* ReTcO [P63mc]: ML-HSE estimated energy band gap 0.00 eV
* Al3VIn16S24 [Cc, monoclinic]: ML-HSE estimated energy band gap 1.35 eV
* K8ScTl10Zn5Rh [P4/nnc, tetragonal]: ML-HSE estimated energy band gap 0.00 eV
* LaInGe2O7 [C2]: ML-HSE estimated energy band gap 4.68 eV
* NaLiNpS3 [P21/m, monoclinic]: ML-HSE estimated energy band gap 2.30 eV
* Ag6BeO4 [P63mc, hexagonal]: ML-DD-RSH-CAM estimated energy band gap 1.92 eV
* Cu3Ni5Ir12Pd2Pt18 [Cmmm]: ML-HSE estimated energy band gap 0.00 eV
* InGeSe3 [P-31m, trigonal]: ML-HSE06+D3 estimated energy band gap 1.42 eV
* AlTiTaO6 [Pc]: ML-HSE estimated energy band gap 4.09 eV
* BaVO2N [Pm]: ML-HSE estimated energy band gap 2.58 eV
* Mg4PdBi [C2/c, monoclinic]: ML-HSE estimated energy band gap 0.00 eV
* Hg4As4PN3 [P-1]: ML-HSE06+D3 estimated energy band gap 0.44 eV
* TlZn2(SeO3)2(OH) [C2/c, monoclinic]: ML-HSE estimated energy band gap 5.01 eV
* C10H6N2Se4 [C2/c, monoclinic]: ML-HSE estimated energy band gap 2.61 eV
* K2Lu2BeZnF12 [C2/c, monoclinic]: ML-HSE estimated energy band gap 8.18 eV
* Cs4Rb3LiH16N8 [P-1, triclinic]: ML-HSE estimated energy band gap 3.29 eV
* SrSnTe3 [P21/c]: ML-HSE estimated energy band gap 1.00 eV
* Rb2LiNbO4 [Cmc21, orthorhombic]: ML-G0W0 with spin-orbit coupling estimated energy band gap 7.04 eV
* Sc3Ga3Sb10S24 [P21/c, monoclinic]: ML-HSE estimated energy band gap 2.15 eV
* EuHgSnS4 [I41/amd, tetragonal]: ML-HSE estimated energy band gap 0.64 eV
* Ti5Sn4O18 [Imm2]: ML-HSE estimated energy band gap 3.56 eV
* CdMgTe2 [Cm, monoclinic]: ML-HSE estimated energy band gap 2.39 eV
* Na2HgS2 [C2/m, monoclinic]: ML-HSE estimated energy band gap 3.14 eV
* Na5RhZr2Se8 [Amm2]: ML-HSE estimated energy band gap 1.58 eV
* GaAl3Sb4 [P-43m, cubic]: ML-HSEsol estimated energy band gap 1.07 eV
* Y5SbSe5 [C2/m, monoclinic]: ML-HSE estimated energy band gap 0.00 eV
* BaSr2O3 [Cmc21]: ML-DD-r²SCANH with spin-orbit coupling estimated energy band gap 5.10 eV
* Na2Li4Ag12Te9 [P-6, hexagonal]: ML-HSE estimated energy band gap 0.77 eV
* K2Cu3MgF12 [R-3m, rhombohedral]: ML-HSE estimated energy band gap 0.00 eV
* Cs4Ce3LaSe8 [R-3m, rhombohedral]: ML-HSE estimated energy band gap 2.97 eV
* BaGe4O9 [P-6c2]: ML-HSE estimated energy band gap 4.98 eV
* TmLiO2 [R-3m, rhombohedral]: ML-HSE (remark: 4f levels left out) estimated energy band gap 6.13 eV